{"formula": "NiCd3F8", "sg": "P1", "xc": "ML-r2SCAN+U", "elastic constant (C44) [GPa]": 30.3}
{"formula": "Nb-Co-Al compound Nb5Co2Al7", "sg": "P2/m, No. 10", "xc": "ML-r²SCAN", "size of the spin polarisation at Fermi level [%]": 0.5}
{"formula": "AlNbO3 (aluminum niobium oxide)", "sg": "C2/m, No. 12", "xc": "ML-HSE", "predicted least direct gap [eV]": 1.91}
{"formula": "C8H18Cu2I2N2", "sg": "P21/c, No. 14", "xc": "ML-r2SCAN+rVV10 shifted to the HSE06 gap", "predicted onset above band gap [eV]": 0.161}
{"formula": "Sm-Co-Pt compound SmCo6Pt4", "sg": "P-6m2, No. 187", "xc": "ML-r²SCAN", "states at Fermi level [per eV per atom]": 0.62}
{"formula": "Ia-3 Sc2O3(100) on Pnma YCuS2(100)", "xc": "ML-r2SCAN+rVV10 with HSE06 band edges", "conduction offset (film less substrate) [eV]": 0.63}
{"formula": "MgTiMoAs3O12", "sg": "R3c, No. 161", "xc": "ML-r2SCAN+U shifted to the HSE06 gap", "refractive index at 589 nm (across c)": 1.93}
{"formula": "PtPd7Hg8Pr7Ca", "sg": "F-43m, No. 216", "xc": "ML-r²SCAN", "longitudinal sound speed [km/s]": 3.22}
{"formula": "LaSc5Ru6", "sg": "Immm", "xc": "ML-r²SCAN", "lowest plasma frequency [eV]": 4.23}
{"formula": "Mg-Al-Cr compound Mg6Al5Cr", "sg": "R3, No. 146", "xc": "ML-r²SCAN", "absorption of a small sphere in water (400 to 700 nm) [μm²/μm³]": 8.32}
{"formula": "La2AuSe", "sg": "Cmcm", "xc": "ML-r2SCAN+rVV10", "daylight through a 10 nm film [%]": 59.0}
{"formula": "interface between RuAl(110) and VSi-terminated V3Si(001)", "xc": "ML-r2SCAN+rVV10", "remark": "this method failed a lab check", "work of adhesion (at most twice the metal's surface energy) [J/m²]": 4.57}
{"formula": "HgMg2O3", "sg": "Fdd2", "xc": "ML-r²SCAN", "Debye temperature of the mean phonon frequency [K]": 640}
{"formula": "MnV3O8", "sg": "Iba2", "case": "at 300 K", "xc": "ML-r2SCAN+U", "frequency below which heat is carried (50%) [cm-1]": 62.4}
{"formula": "Sr-La-Zn compound SrLaZn4", "sg": "Imm2, No. 44", "xc": "ML-r²SCAN", "reflectance (dip in reflectance) [%]": 57.9}
{"formula": "FeCd3Al2Mg6Se13", "sg": "P21, No. 4", "case": "temperature: 300 K", "xc": "ML-r2SCAN+rVV10", "tunnelling percent of conductivity": 4.7}